Estimates for ideal, clean interfaces

formula & theory & remark & result \\
\hline
B2 PrMg(110) on a rhombohedral Cs$_2$O(10$\bar{1}$4) substrate & ML-estimated r2SCAN+rVV10 & this method failed a lab check: work of separation & interface separation energy 0.74 J/m2 \\
C2/m NbSb2(20-1) on R-3 BaSnF6(10-10) & ML-estimated r2SCAN+rVV10 & this method failed a lab check: work of separation & interface separation energy 0.31 J/m2 \\
orthorhombic BaAg$_2$(011) on a tetragonal TiAl$_3$(101) substrate & ML-estimated r2SCAN+rVV10 & - & interface separation energy 1.79 J/m2 \\
tetragonal FePt(101) on a tetragonal Mo$_3$B$_2$(100) substrate & ML-estimated r2SCAN+rVV10 & - & interface separation energy 4.19 J/m2 \\
hexagonal NbSe$_2$(0001) on a P-AuBr(001) substrate & ML-estimated r2SCAN+rVV10 & this method failed a lab check: work of separation & interface separation energy 0.26 J/m2 \\
Sr(001)–MoN(10$\bar{1}$0) interface & ML-estimated r2SCAN+rVV10 & this method has passed no lab check, and failed one on pairs that react & work of interfacial separation per unit area 1.86 J/m2 \\
Cr(110)–ScPO$_4$(100) interface & ML-estimated r2SCAN+rVV10 & this method failed a lab check: a work of adhesion's change between two substrates & work of interfacial separation per unit area 0.94 J/m2 \\
delafossite PtCoO$_2$(01$\bar{1}$2) on an orthorhombic PtGe$_2$(110) substrate & ML-estimated r2SCAN+rVV10 & - & interface separation energy 1.55 J/m2 \\